Surrogate-model predictions

ML-r2SCAN+rVV10 predicts that a Cmcm ZrSi2(010)/P6_3/mmc Ti3SiC2(0001) junction has a work of separation of 5.25 J/m².

ML-r2SCAN+rVV10 gives W(110) in contact with antifluorite-structured Na2O(111) (remark: this method failed a lab check: a work of adhesion's change between two substrates) a work of separation of 0.53 J/m².

ML-r2SCAN+rVV10 predicts that P-6m2 TaN(10-10) on Fm-3m SrSe(100) (remark: this method failed a lab check: work of separation) has a work of separation of 0.6 J/m².

ML-r2SCAN+rVV10 predicts that Fm-3m Cu(100) on Fdd2 Sr3P4(110) (remark: this method failed a lab check: work of separation) has a work of separation of 1.43 J/m².

ML-r2SCAN+rVV10 gives a Pm-3m Ba3SnO(110)/P6_3/mmc LiO(0001) junction (remark: this method failed a lab check: work of separation) a work of separation of 1.15 J/m².

ML-r2SCAN+rVV10 predicts that a Pmmn RuB2(100)/P6_3/mmc BaAgSb(11-20) junction (remark: this method failed a lab check: work of separation) has a work of separation of 1.68 J/m².

ML-r2SCAN+rVV10 gives a Pm-3m Ba3SnO(110)/Pm-3m SrMnO3(100) junction (remark: this method failed a lab check: work of separation) a work of separation of 2 J/m².

ML-r2SCAN+rVV10 predicts that a Pm-3m CsBr(110)/I4/mcm RbN3(001) junction has a work of separation of 0.29 J/m².

ML-r2SCAN+rVV10 predicts that a P6/mmm TiB2(0001)/P4_2/mnm GeO2(101) junction (remark: this method failed a lab check: work of separation) has a work of separation of 5.58 J/m².

ML-r2SCAN+rVV10 predicts that Fm-3m TbAs(100) on R-3m Bi(01-12) has a work of separation of 0.66 J/m².

ML-r2SCAN+rVV10 predicts that an I4/mmm HfH2(101)/I-42m Zr3GeO8(001) junction (remark: this method failed a lab check: work of separation) has a work of separation of 1.73 J/m².

ML-r2SCAN+rVV10 predicts that R-3m Bi(01-12) on R-3c Ga2O3(0001) (remark: this method failed a lab check: work of separation) has a work of separation of 0.64 J/m².